Note: every value here is a machine-learned estimate of the named method's result; none was calculated or measured. Some random noise has been added.

With estimated r2SCAN, the relaxed separation energy per unit area for Pd(111)/ZrO2(001) (tetragonal zirconia structure) with 3.9 atoms of Cr per square nanometre between film and substrate (remark: not checked against measurements) is about 1.37 J/m2.
The estimated HSE06 value of the complex binding energy (sum of the two neutral formation energies minus that of the neutral pair) for one As atom in place of a host Si atom as a nearest neighbour of a single Al interstitial in hafnon, HfSiO4 is 2.3 eV.
With exchange and correlation described by estimated r2SCAN+rVV10, the relaxed film-substrate work of separation for Rh(111) on MnP-type PtSi(011) with a sheet density of 1.0e15 Al atoms per cm² trapped beneath the film (remark: this method has passed no lab check, and failed one on pairs that react) is 3.3 J/m².
For reference, the estimated HSE06 neutral-pair binding energy for substitutional P on the Te site and one Ru atom in place of a host Cd atom side by side in zinc-blende CdTe is 1.5 eV.
Within the estimated r2SCAN approximation, the dopant segregation energy for Sr5Ge3 on SiGe(001) with one Zn atom in an interstitial position at the interface (remark: an idealized interface) takes the value -1.8 eV.
If you need the work of adhesion (energy per area to part the interface into relaxed surfaces, leaving the impurity where the energy is lower) for the Y(0001)/β-YF3-type YF3(010) junction incorporating 4.5 atoms of B per square nanometre (remark: not checked against measurements), estimated r2SCAN gives 0.8 J/m².
The segregation energy per dopant atom for Sb on the Si sublattice placed at the amorphous Zn0.7Zr0.3O1.3-on-Si(001) interface (remark: an idealized interface; a learned potential made the glass), according to estimated r2SCAN, is about -0.2 eV.
When Ag(001) on TiC(001) (rock salt structure) with a sheet density of 1.1e15 Cr atoms per cm² trapped beneath the film (remark: this method has passed no lab check, and failed one on pairs that react) is treated with estimated r2SCAN+rVV10, the work of separation after relaxation is 2.6 J/m2.
The estimated r2SCAN dopant segregation energy for the amorphous SnO2/Si(001) interface with the Zn-on-Si substitution (remark: an idealized interface; a learned potential made the glass) is -1.6 eV.
In estimated r2SCAN, the best-site segregation energy associated with Zn on the Si sublattice where GdSi meets Si(110) (remark: an idealized interface) is -2.55 eV.
Q: What is the estimated HSE06 pair stabilization energy (energy saved by combining two neutral defects into a neutral complex) for the Ag_Ge substitutional defect and Ta at a site normally held by Ge on neighbouring sites in SiGe, ordered as zinc blende (the real alloy is random)? A: 1.2 eV.
We consider Cu at a site normally held by Si next to the Pd_i defect in 4H-SiC, for which the estimated HSE06 binding energy (neutral pair relative to its separate neutral parts, positive if bound) is 4.6 eV.
[estimated r2SCAN] The relaxed work of separation for Al3Sc(111) bonded to rutile-type MgF2(110) with a sheet density of 1.3e15 C atoms per cm² in between (remark: not checked against measurements) is 0.8 J/m2.
